Within ML-r2SCAN meta-GGA, Hf2SiB [P63/mmc] is found to have a plasma energy of 4.60 eV.
Ca₇PdPt₇SrZn₂₄ [P312, No. 149] was studied in ML-r2SCAN meta-GGA, where its plasma energy equals 3.65 eV.
FeNi₂Rh₅ [I4/mmm, No. 139] was studied in ML-r2SCAN meta-GGA, where its plasma energy equals 5.23 eV.
Within ML-r2SCAN meta-GGA, AuLa₄Mg₁₁Zn₃ [P2₁2₁2, No. 18] is found to have a plasma energy of 2.36 eV.
Within ML-r2SCAN meta-GGA, Fe₆LaNi₆ [P6/mmm, No. 191] is found to have a plasma energy of 3.57 eV.
Au₂Co₃Ga [Immm, No. 71] was studied in ML-r2SCAN meta-GGA, where its plasma energy equals 5.34 eV.
BaPd2Au3 [P6/mmm] was studied in ML-r2SCAN meta-GGA, where its plasma energy equals 4.55 eV.
Within ML-r2SCAN meta-GGA, Rh2AgB2 [I4/mmm] is found to have a plasma energy of 4.66 eV.
Within ML-r2SCAN meta-GGA, Rh₄Sn₆Y [I4̄2m, No. 121] is found to have a plasma energy of 2.90 eV.
Within ML-r2SCAN+rVV10, La2Au2Bi3 [C2/m] is found to have a plasma energy of 2.13 eV.
Within ML-r2SCAN meta-GGA, B₂LuRe₃ [P4̄2m, No. 111] is found to have a plasma energy of 2.99 eV.
Within ML-r2SCAN meta-GGA, MgPtAu11 [C2/m] is found to have a plasma energy of 6.30 eV.